A machine-learned model estimated all of the following values to approximate the stated functional; they are not calculations or measurements. Some random noise has been added.

Result for a pair of adjacent defects in Si comprising a substitutional Sc atom and substitutional Ag, ML-HSE06 level, neutral-pair binding energy (positive when the pair is more stable than its separate neutral parts): about 1.7 eV.
The ML-HSE06 number for the complex binding energy (sum of the two neutral formation energies minus that of the neutral pair) of the first-neighbour pair formed by the Nb_Si substitutional defect and As occupying one Ge site in SiGe (F-43m) is 1.3 eV.
In the ML-HSE06 description of the defect formed when an empty W lattice site captures one Ti atom in an interstitial position in WSe2 (P63/mmc), the neutral-state binding energy is 5.34 eV.
For the defect in Si (Fd-3m) made by adding the Mn_i defect to a vacant site bordered by two Bi in substitutional positions (remark: all defects neutral), we find the ML-HSE06 binding energy of the added interstitial to be 2.0 eV.
When Al on the Si sublattice where Sn meets SiGe(110) (remark: an idealized interface) is treated with ML-r2SCAN, the interface segregation energy (referenced to the dopant inside the semiconductor, negative if the best interface site attracts it) is -0.6 eV.
We consider substitutional Ge on the Si site at the interface that Si(111) forms with LaGe (remark: an idealized interface), for which the ML-r2SCAN dopant segregation energy is about -0.4 eV.
Here the pair binding energy (energy of the isolated neutral defects minus that of the neutral pair) for the Ta_i defect adjacent to the Ti interstitial in Si (Fd-3m) is given by ML-HSE06 as about 1.1 eV.
For the segregation energy per dopant atom of Co at an interstitial site at the interface of Be5Au (relaxed from COD 1510596) on Si(001) (remark: an idealized interface), ML-r2SCAN yields -1.9 eV.
What does ML-HSE06 give for the stepwise interstitial binding energy of the vacancy-dopant cluster InV in Ge (Fd-3m) with Na at an interstitial site attached (remark: all defects neutral)? about 1.6 eV.
ML-HSE06 predicts the pair binding energy (neutral charge states, negative if unbound) for InGaAs2 containing Sr on the In sublattice and an interstitial Ru atom as nearest neighbours to be about 1.11 eV.
The interfacial work of separation obtained with ML-r2SCAN for CuAu(101) on CrB-type TaB(111) with 7.4e14 atoms/cm² of Zr between them (remark: not checked against measurements) is 2.9 J/m2.
Question: For monolayer MoSe2 with an extra Pd atom on the monolayer sitting right next to one N atom in place of a host Se atom, what is the binding energy (energy released when two neutral defects form a neutral pair) in ML-HSE06? Answer: 2.2 eV.
The relaxed interfacial work of separation that ML-r2SCAN assigns to Rh(001) deposited over O at an areal density of 7.0 nm^-2 on zircon-type ScPO4(100) (remark: not checked against measurements) is about 0.5 J/m².
System: an interface holding a sheet density of 4.9e14 H atoms per cm² between Cu(001) and α-cristobalite-type SiO2(101) (remark: not checked against measurements); functional: ML-r2SCAN; relaxed work of adhesion: about 0.05 J/m².
The value we adopt for the ML-r2SCAN+rVV10 relaxed separation energy per unit area of CuAu(101) on lithiophosphate-type Li3PO4(110) with Cl impurities at 6.5e14 cm⁻² between them (remark: this method failed a lab check: a work of adhesion's change between two substrates) is 0.47 J/m².
Method: ML-HSE06; property: neutral-state binding energy; structure: Cr at a site normally held by Te and one As atom in place of a host Te atom side by side in monolayer MoTe2; value: 1.0 eV.
ML-r2SCAN+rVV10 puts the work of separation (relaxed separated slabs minus the joined interface, per unit area, with the impurity on its preferred side) for a film of Ir(001) on antifluorite-type Na2O(111) with 6.7 atoms/nm² of F at the interface (remark: this method failed a lab check: a work of adhesion's change between two substrates) at 1.2 J/m².
